Formula & Functional & Interface energy per unit area [J/m²] \\
\hline
AlSb(001) with a GdSi overlayer & ML-r2SCAN & 0.22 \\